Q: What does ML-DD-RSH-CAM give for a hydrogen interstitial (Hᵢ) in bismuth rhodium selenide (BiRhSe) in P2₁3, cubic (remark: further charges may be stable)?
A: The E_c − ε(+1/0) is 0.00 eV.

Task: estimate the ML-r²SCAN+rVV10 with HSE06 band edges result for In on Cd's site in BaAlCdTe6 in P4/ncc (remark: further charges may be stable).
Answer: E_c − ε(+1/0) 0.30 eV

Q: What does ML-HSE06 give for Sr on Ag's site in AgSnTeO6 in C2/c (remark: further charges may be stable)?
A: The E_c − ε(+1/0) is 0.35 eV.

Task: estimate the ML-r²SCAN+rVV10 with HSE06 band edges result for a niobium-for-hafnium substitution (Nb_Hf) in hafnium titanium sulfide (Hf₂TiS₆) in C2/m, monoclinic (remark: further charges may be stable).
Answer: E_c − ε(+1/0) 0.43 eV

Q: What does ML-HSE06 give for a praseodymium-for-calcium substitution (Pr_Ca) in grossular garnet Ca₃Al₂Si₃O₁₂ (remark: further charges may be stable; 4f levels left out)?
A: The E_c − ε(+1/0) is 1.18 eV.

Task: estimate the ML-r²SCAN+rVV10 with HSE06 band edges result for In on Cd's site in HgCdS2 in Pna21 (remark: further charges may be stable).
Answer: E_c − ε(+1/0) 0.00 eV

Task: estimate the ML-HSE06 result for S on Hg's site in MgHg3S4 in P-43m (remark: further charges may be stable).
Answer: E_c − ε(+1/0) 0.65 eV

Task: estimate the ML-r²SCAN with HSE06 band edges result for a carbon-for-arsenic substitution (C_As) in BaAsO₂Cl in Cmcm, orthorhombic (remark: further charges may be stable).
Answer: E_c − ε(+1/0) 3.22 eV

Q: What does ML-r²SCAN with HSE06 band edges give for a cerium-for-sodium substitution (Ce_Na) in Na₃SbO₃ in I4̄3m, cubic (remark: further charges may be stable)?
A: The E_c − ε(+1/0) is 1.48 eV.

Q: What does ML-r²SCAN with HSE06 band edges give for a fluorine-for-oxygen substitution (F_O) in Ti₂ON₂ in I4/mmm, tetragonal (remark: further charges may be stable)?
A: The E_c − ε(+1/0) is 0.00 eV.

Q: What does ML-r²SCAN with HSE06 band edges give for a tin-for-indium substitution (Sn_In) in ordered In₀.₅Al₀.₅N in Pna2₁, orthorhombic (remark: further charges may be stable)?
A: The E_c − ε(+1/0) is 0.01 eV.

Task: estimate the ML-r²SCAN+rVV10 with HSE06 band edges result for a magnesium-for-copper substitution (Mg_Cu) in ordered CuGaTe₁.₅S₀.₅ in C2, monoclinic (remark: further charges may be stable).
Answer: E_c − ε(+1/0) 0.00 eV

Task: estimate the ML-HSE06 result for interstitial O in Bi2Ge2O7 in P31c (remark: further charges may be stable).
Answer: E_c − ε(+1/0) 3.15 eV

Task: estimate the ML-r²SCAN with HSE06 band edges result for a nitrogen-for-oxygen substitution (N_O) in double perovskite Sr₂YSbO₆ (remark: further charges may be stable).
Answer: E_c − ε(+1/0) 4.27 eV

Q: What does ML-HSE06 give for a copper interstitial (Cuᵢ) in scandium fluoride (ScF₃) in Pm3̄m, cubic (remark: further charges may be stable)?
A: The E_c − ε(+1/0) is 1.72 eV.

Task: estimate the ML-DD-RSH-CAM result for a praseodymium-for-strontium substitution (Pr_Sr) in SrLaAgSe₂S in Cmcm, orthorhombic (remark: further charges may be stable; 4f levels left out).
Answer: E_c − ε(+1/0) 0.12 eV